ML-DFT-r2SCAN predicts that Rb8Pa4Te3Se9O48 (space group R-3m) has a modulus of rigidity (G) of 21 GPa.
ML-DFT-r2SCAN predicts that Hf₉Sc₁₅InPt₆ (space group P4mm, tetragonal) has a modulus of rigidity (G) of 49 GPa.